Estimates, from a fitted model

ML-estimated average volume per atom [Å³ per atom]:
HoB2ClO4: 12.69
Cs3Er5Ni16As12 (cesium erbium nickel arsenide) (#189): 17.07
GdTl7Au3: 24.3
NaH9Ca2Se5O12: 12.25
Rh4Si14Tm5: 16.59
CsAsPbS4: 29.4
Ga3Si (gallium silicide) (#59): 18.88
Y-Ag compound Y2Ag: 27.1
IrBr4: 28.5
Cs3SrVCO7: 19.24
Cu13Si3WO16: 11.79
LiH2As2O3: 13.23
Ba-Ga-Pt compound BaGa2Pt2: 21.7
YAgGe: 20.4
SrNdCrO4 (strontium neodymium chromium oxide): 13.01
LiSmGe (lithium samarium germanide) (#194): 21.1
CaSb (calcium antimonide): 31.5
LiHf2FeTe6 (lithium hafnium iron telluride): 27.1
K2NaZn2H5Lu4O14: 11.79
CaGa3As3O13: 13.47
WBr2O2: 22.6
In2Rb6O5Cl4: 25.6
Ba3P4H20N2O20: 10.56
Li-Zn compound LiZn3: 14.72